Surrogate-model predictions

According to ML-predicted HSE06, substitutional Nb on the Hf sublattice next to a Li atom at an interstitial site in monoclinic HfO2 (space group P21/c) has a binding energy (positive if they attract) (Nb_Hf(+1) + Li_i(+1) → Nb_Hf–Li_i(+2)) of -0.09 eV. According to surrogate r2SCAN, interstitial Cu in charge state +1 in bulk 2H-WSe2 has an energy barrier for diffusion (excluding formation) of 0.74 eV.